# Properties predicted by machine learning for real and hypothetical materials (not calculations)

Compound & Symmetry & Functional & Remark & Predicted energy band gap [eV] \\
\hline
Hf₃Mn₃Zn₁₀Pd₁₀Au₄ & P2₁ & ML-hybrid DFT (HSE06) & - & 0.0 \\
GaScO3 & Pbcn & ML-hybrid DFT (HSE06) & - & 5.6 \\
Bi5MnPt4O15 & P1 & ML-hybrid DFT (HSE06) & - & 1.2 \\
Tb(SeO3)Br & Pnma & ML-hybrid DFT (HSE06) & 4f levels left out & 5.5 \\
Sr13Ge8Si6P22 & I-42m & ML-hybrid DFT (HSE06) & - & 1.5 \\
Sc2MoO6 & P42/mnm & ML-GW (G0W0 from r2SCAN) & - & 3.3 \\
Si2Y2Th5N9 & I4/mmm & ML-hybrid DFT (HSE06) & - & 0.0 \\
CrAl₅O₉ & C2/m & ML-hybrid DFT (HSE06) & - & 5.1 \\
PbV₃O₄F₄ & Pm & ML-hybrid DFT (HSE06) & - & 2.2 \\
Tl₂Si₁₄Ge₁₁ & P2₁ & ML-hybrid DFT (HSE06) & - & 0.8 \\
PdHf₂O₆ & C2/c & ML-hybrid DFT (HSE06) & - & 2.7 \\
Na₅TiSb₃ & C2/c & ML-hybrid DFT (HSE06) & - & 1.0 \\
CuCN2 & I-42d & ML-DD-RSH-CAM with spin-orbit coupling & - & 3.6 \\
Mg₂In₂Se₄S & P3̄m1 & ML-HSEsol & - & 1.5 \\
Ca7Mg7Al2Te16S & Cm & ML-hybrid DFT (HSE06) & - & 2.4 \\
ZnIn4Cu2SnSe10 & P21/c & ML-hybrid DFT (HSE06) & - & 1.0 \\
Mn2BiSbCl12 & C2 & ML-hybrid DFT (HSE06) & - & 2.4 \\
Sr3Ta2Se8 & C2/c & ML-DD-RSH-CAM with spin-orbit coupling & - & 1.9 \\
Mn2Ti3V(PO4)6 & P1 & ML-hybrid DFT (HSE06) & - & 1.9 \\
SrBi₂B₄O₁₀ & P1̄ & ML-hybrid DFT (HSE06) & - & 4.9 \\
ScAlTeO6 & P42nm & ML-hybrid DFT (HSE06) & - & 4.4 \\
BeWO₄ & I4₁/a & ML-hybrid DFT (HSE06) & - & 4.2 \\
C₁₄H₁₆N₆MgO₄Ga₂ & P1̄ & ML-hybrid DFT (HSE06) & - & 4.9 \\
K₂NiF₅ & C2/c & ML-hybrid DFT (HSE06) & - & 3.7 \\